Surrogate-model predictions

Q: What does surrogate r2SCAN+rVV10 give for Pm-3n Nb3Pt(110) on I4/m Hf5Te4(110)?
A: The work of separation is 2.35 J m-2.

Q: What does surrogate r2SCAN+rVV10 give for a MgCu2(111)/SeO2(100) stack (remark: this method failed a lab check: work of separation)?
A: The work of separation is 3.04 J m-2.

Q: What does surrogate r2SCAN+rVV10 give for a CdZnTe2(001) [zincblende (100)]/cubic PbTiO3(100) stack?
A: The work of separation is 0.6 J m-2.

Task: estimate the surrogate r2SCAN+rVV10 result for a SrZnF4(001)/Rh2O3(100) stack.
Answer: work of separation 1.7 J m-2

Q: What does surrogate r2SCAN+rVV10 give for a Ca2PI(0001)/Tm2O2S(0001) stack?
A: The work of separation is 0.18 J m-2.

Task: estimate the surrogate r2SCAN+rVV10 result for P63mc GaN(10-10) on Cmcm CaPtO3(001).
Answer: work of separation 1.9 J m-2

Q: What does surrogate r2SCAN+rVV10 give for an AuSn4(001)/CdF2(111) stack (remark: this method failed a lab check: work of separation)?
A: The work of separation is 0.41 J m-2.

Task: estimate the surrogate r2SCAN+rVV10 result for an IrSi(101)/Rb2Se(110) stack (remark: this method failed a lab check: work of separation).
Answer: work of separation 0.93 J m-2